Output of a DFT surrogate (not simulated directly).

We ran ML-r2SCAN+rVV10 on amorphous 54Ta2O5-26Al2O3-20Y2O3 (mol%) (remark: a learned potential made the glass) and found that its formation energy per atom is -3.24 eV/atom.
When a-Ga16Sb5Se79 is calculated with ML-r2SCAN+rVV10 (remark: a learned potential made the glass), the formation energy per atom is -0.20 eV/atom.
We ran ML-r2SCAN on amorphous W71B29 alloy (remark: a learned potential made the glass) and found that its formation energy per atom is 0.11 eV/atom.
We ran ML-r2SCAN+rVV10 on amorphous 26.6Al2O3-40.5ZrO2-32.9HfO2 (mol%) (remark: a learned potential made the glass) and found that its formation energy per atom is -3.51 eV/atom.
When a-Si0.46Mg0.36Y0.18O0.857N0.462 is calculated with ML-r2SCAN+rVV10 (remark: a learned potential made the glass), the formation energy per atom is -2.48 eV/atom.
We ran ML-r2SCAN+rVV10 on amorphous Bi56W44 alloy (2.430 g/cm3) (remark: a learned potential made the glass) and found that its formation energy per atom is 0.46 eV/atom.
When a-Si0.75Zr0.25O1.455N0.364 is calculated with ML-r2SCAN+rVV10 (remark: a learned potential made the glass), the formation energy per atom is -2.67 eV/atom.
We ran ML-r2SCAN+rVV10 on amorphous 93SiO2-3.7Al2O3-3.2P2O5 (mol%) (remark: a learned potential made the glass) and found that its formation energy per atom is -2.93 eV/atom.
We ran ML-r2SCAN+rVV10 on amorphous Zr20Sb19S61 (remark: a learned potential made the glass) and found that its formation energy per atom is -0.83 eV/atom.
We ran ML-r2SCAN+rVV10 on amorphous 58SiO2-33BaO-9ZrO2 (mol%) (remark: a learned potential made the glass) and found that its formation energy per atom is -3.20 eV/atom.
When amorphous 72.8SiO2-8.7B2O3-13SrO-5.4TiO2 (mol%) is calculated with ML-r2SCAN+rVV10 (remark: a learned potential made the glass), the formation energy per atom is -2.97 eV/atom.
We ran ML-r2SCAN+rVV10 on amorphous Hf38Zr29Nb25Si8 oxide (remark: a learned potential made the glass) and found that its formation energy per atom is -3.40 eV/atom.